Surrogate-model predictions

hafnium zirconate (HfZrO4) [Pc, no. 7], Fe-Li pair (Fe_Zr–Li_i), ordered arrangement of the alloy atoms
functional: ML-HSE
remark: shallow levels aren't counted
transition level below conduction band (-1/-2): 0.57 eV